Within ML-DFT (r2SCAN), LaW2As5 (space group P2_1/c, #14) is found to have a shear modulus G of 69 GPa.

K2NaGaI4 (space group P2/m, #10) was studied in ML-r2SCAN+rVV10, where its hole effective mass mp* equals 2.15 m_e.

Cs3(B12H12)Br (space group R-3m, #166) was studied in ML-DFT (r2SCAN), where its predicted energy band gap equals 5.46 eV.

Pd (111) deposited on NaTaO3 (010) was studied in ML-r2SCAN+rVV10 (remark: this method failed a lab check), where its ideal work of separation (W_sep) equals 0.74 J m-2.